# ML estimates (not simulated directly)

We ran ML-r2SCAN meta-GGA on VInHg$_{3}$Se$_{8}$ [R3m] (remark: without LO-TO splitting) and found that its highest zone-center phonon frequency is 297 cm⁻¹.
We ran ML-r2SCAN meta-GGA on Bi$_{3}$O$_{4}$Cl [C2/c] (remark: without LO-TO splitting) and found that its highest zone-center phonon frequency is 642 cm⁻¹.
When Os7ZrO16 [P-1] is calculated with ML-r2SCAN meta-GGA (remark: without LO-TO splitting), the highest zone-center phonon frequency is 760 cm⁻¹.
We ran ML-r2SCAN+U on CrCa$_{4}$Si$_{3}$O$_{12}$ [P$\bar{1}$] (remark: without LO-TO splitting) and found that its highest zone-center phonon frequency is 1039 cm⁻¹.